Surrogate-model predictions

Formula, Functional, Remark, Interfacial work of separation [J m-2]
F-43m NbFeSb(110) on P-4m2 InGaAs2(112) [zincblende (110)], ML-predicted r2SCAN+rVV10, -, 2.3
rhombohedral PdCoO₂(0001) deposited on orthorhombic Ag₃AsS₄(010), ML-predicted r2SCAN+rVV10, this method failed a lab check: work of separation, 2.6
TaN(101̄1) [P6̄2m] deposited on cubic ZnS(100), ML-predicted r2SCAN+rVV10, this method failed a lab check: work of separation, 1.3
body-centered tetragonal In(101) deposited on matlockite-type PbBrF(001), ML-predicted r2SCAN+rVV10, this method failed a lab check: work of separation, 0.2
tetragonal Hf₃Si₂(100) deposited on bcc W(110), ML-predicted r2SCAN+rVV10, -, 4.6
hexagonal Ti₂InN(0001) deposited on CsCl-type HoHg(111), ML-predicted r2SCAN+rVV10, -, 3.2
orthorhombic Zn₂SnO₄(010) [spinel (110)] deposited on rhombohedral B₆P(101̄1), ML-predicted r2SCAN+rVV10, -, 3.3
Pb(001) on BaWO4(101) (scheelite structure), ML-predicted r2SCAN+rVV10, this method failed a lab check: a work of adhesion's change between two substrates, 0.3
fcc Co(111) deposited on fluorite-type PtIn₂(110), ML-predicted r2SCAN+rVV10, -, 2.7
tetragonal WB(001) deposited on bcc V(110), ML-predicted r2SCAN+rVV10, -, 6
α-Pt₂Si(101) deposited on γ′-Cu₃Al(021), ML-predicted r2SCAN+rVV10, -, 2.7
Al(001) on TiSi(110) (FeB structure), ML-predicted r2SCAN+rVV10, "this method has passed no lab check, and failed one on pairs that react", 2.2